Values estimated by a neural network for materials that may not exist (not first-principles results)

Y4CBi2 [I4/mmm, No. 139], (001) surface plane by ML-r2SCAN+rVV10 -> work function Φ 2.79 eV
Bi4In4Ba3 [Immm, No. 71] by ML-r2SCAN+rVV10 -> plasma energy 2.80 eV
V5Sb4 [P6_3/mcm, No. 193] by ML-r2SCAN -> shear elastic modulus 55 GPa
CdMg2TeO6 [R3, No. 146] by ML-r2SCAN -> total (electronic + ionic) dielectric constant 10.4